Estimated by a model fitted to DFT

estimated HSE06 run on β-Si3N4, Sc on Si's site next to Ta on Si's site finished: energy gain upon Sc_Si(-1) + Ta_Si(+1) → Sc_Si–Ta_Si(0) = 0.73 eV
ML-estimated HSE06 run on β-Ga2O3, Nb_Ga-Sr_Ga pair finished: binding energy associated with Nb_Ga(+1) + Sr_Ga(-1) → Nb_Ga–Sr_Ga(0) = 0.5 eV
ML-predicted HSE06 run on HfZrO4 [Pc], Cu_Zr substitution next to Se on the O site, an ordered alloy finished: pair binding energy for a Fermi level at the conduction band's bottom = 0.97 eV
surrogate HSE06 run on wurtzite GaN, complex of P on the Ga sublattice and substitutional As on the N site at nearest-neighbour separation finished: binding energy for As_N(0) + P_Ga(0) → As_N–P_Ga(0) = 1.09 eV
estimated HSE06 run on crystalline InGaZnO4, with Ga and Zn ordered in rows, complex of a calcium atom occupying an indium site and an extra, interstitial oxygen atom finished: binding energy (positive if they attract) (Fermi level at the conduction band's bottom) = -0.08 eV
estimated HSE06 run on 3C-SiC, nearest-neighbour configuration of I substituting for Si and a vacancy left by a missing C atom finished: pair binding energy (I_Si(+1) + v_C(0) → I_Si–v_C(+1)) = 3.4 eV
surrogate HSE06 run on polar orthorhombic HfO2, Mo_Hf-K_i pair finished: binding energy (Fermi level at mid-gap) = 0.11 eV
estimated HSE06 run on cubic GaAs, Al on the Ga site paired with substitutional Sn on the Ga sublattice finished: complex binding energy, Al_Ga(0) + Sn_Ga(+1) → Al_Ga–Sn_Ga(+1) = -0.01 eV
ML-estimated HSE06 run on rutile TiO2 [P42/mnm], F_O-In_Ti pair finished: neutral complex dissociation energy = 2.91 eV
ML-estimated HSE06 run on α-Al2O3, Si_Al-N_i complex finished: energy lowering upon pairing, Si_Al(-1) + N_i(-1) → Si_Al–N_i(-2) = 1.1 eV
surrogate HSE06 run on diamond cubic Si [Fd-3m], Li_Si-Li_i pair finished: binding energy at E_F = the valence band's top = 0.57 eV
ML-HSE06 run on wurtzite AlN, As on the N sublattice and the Li-on-Al substitution side by side finished: binding energy (positive if they attract) (As_N(+1) + Li_Al(-1) → As_N–Li_Al(0)) = 2.79 eV
ML-HSE06 run on zinc-blende CdTe, nearest-neighbor pair of a F interstitial and interstitial F finished: binding energy, neutral complex from neutral partners = 0.73 eV
surrogate HSE06 run on SiGe, ordered as zinc blende (the real alloy is random), interstitial Ni beside Al replacing a Ge atom finished: binding energy when E_F lies at the valence band's top = 0.7 eV
estimated HSE06 run on wurtzite ZnO, complex of sodium on the zinc site and a carbon interstitial finished: energy gain upon Na_Zn(-1) + C_i(0) → Na_Zn–C_i(-1) = 0.38 eV